Approximate values from a learned model for real and hypothetical materials (not simulated directly)

According to ML-DD-RSH-CAM, interstitial H in ZnSb2O4 [P21/c] (remark: further charges may be stable) has a (+/0) thermodynamic transition level above the valence band edge of 3.77 eV.
At the ML-HSE06+SOC level, the junction between Ga0.125In0.875As and InP on GaSb(001) (remark: this method failed a lab check) shows a valence band offset of In0.875Ga0.125As with respect to InP of 0.27 eV.